Estimates for ideal, clean interfaces

[surrogate r2SCAN+rVV10] YNiBi(100)/CaO2(001) stack: work of interfacial separation = 3.4 J m⁻²
[surrogate r2SCAN+rVV10] Bi(01-12)/SmRh(110) stack: work of interfacial separation = 1.68 J m⁻²
[surrogate r2SCAN+rVV10] NaAlF4(010)/SrO(100) stack: work of interfacial separation = 0.64 J m⁻²
[surrogate r2SCAN+rVV10] Nb2B3(010)/Nb3Ge(100) stack: work of interfacial separation = 4.21 J m⁻²